Output of a DFT surrogate for materials that may not exist

When Al2Se4ClO10F5 in P2/c, no. 13 is calculated with ML-HSE06, the birefringence is 0.155.